{"compound": "CoAl(110) on In2O3(0001) (corundum structure)", "method": "ML-r²SCAN+rVV10", "remark": "this method failed a lab check", "work of separation [J/m^2]": 1.54}
{"compound": "MoO₃(100) (molybdite type) covered by Ag(111)", "method": "ML-r²SCAN+rVV10", "remark": "this method failed a lab check", "work of separation [J/m^2]": 0.71}
{"compound": "PtSi(111) (MnP type) covered by Pd(001)", "method": "ML-r²SCAN+rVV10", "remark": "this method failed a lab check", "work of separation [J/m^2]": 3.77}
{"compound": "CaMoO₄(001) (scheelite type) covered by Cu(111)", "method": "ML-r²SCAN+rVV10", "remark": "this method failed a lab check", "work of separation [J/m^2]": 0.58}